crystal & space group & case & method & result \\
\hline
monoclinic magnesium manganese copper oxide (MgMn5Cu2O13) & C2/c & at T = 300 K & ML-r2SCAN+U & lattice heat diffusivity 4.9 mm²/s \\
tetragonal potassium magnesium iodide (K2MgI4) & I4/mmm & - & ML-r2SCAN+rVV10 and r2SCAN & polaron binding energy E_pol (electron) 61 meV \\
rhombohedral caesium lanthanum sulfate (CsLa(SO4)2) & R-3 & - & ML-DFT-r2SCAN & electron effective mass along the c axis 43 m_0 \\
orthorhombic potassium magnesium aluminum fluoride (KMg2AlF8) & Cmmm & - & ML-r2SCAN+SOC & energy separation of the spin-split valence bands 0.00 meV \\
trigonal zinc zirconate (ZnZrO3) & P-3c1 & - & ML-DFT-r2SCAN & phonon free energy at 298 K 31 meV atom⁻¹ \\
orthorhombic yttrium tantalum niobium germanide (Y2TaNbGe2) & Immm & - & ML-DFT-r2SCAN & ε2^inter(5 eV) 8.40 \\
trigonal LuBeAsTe & P3m1 & - & ML-DFT-r2SCAN & electronic polarizability 16.9 Å³ per formula unit \\
monoclinic Ba5Te4Se & Pc & - & ML-r2SCAN+rVV10 & phonon free energy at 200 K -28.5 meV atom⁻¹ \\
tetragonal Gd-Ir-Ga compound GdIr2Ga2 & P4/nmm & - & ML-DFT-r2SCAN & net magnetization 0.364 T \\
AgSrFeF6 & P42nm & - & ML-r2SCAN+U & estimated minimum direct band gap 2.13 eV \\
monoclinic europium(III) borate (EuBO3) & P2_1/m & - & ML-DFT-HSE06 & net magnetization 1.076 T \\
BaSe (100)/BAs (110) stack & - & - & ML-r2SCAN+rVV10 with HSE06 band edges & CBM of the film relative to the substrate 0.50 eV \\
triclinic RaPF5 & P-1 & at T = 300 K & ML-DFT-r2SCAN & median relaxation time of heat-carrying phonons 3.41 ps \\
tetragonal hafnium nickel silver arsenide (HfNi3Ag2As4) & P4mm & - & ML-r2SCAN+rVV10 & modulus of the electron spin polarization P(EF) 2.8 % \\
GdV4Br3O16 & P2/m & - & ML-DFT-r2SCAN & longitudinal sound velocity 4.26 km s⁻¹ \\
orthorhombic Ba4Ge2Pd3O14 & Fmm2 & - & ML-DFT-r2SCAN & energy separation between the two highest valence bands 0.008 eV \\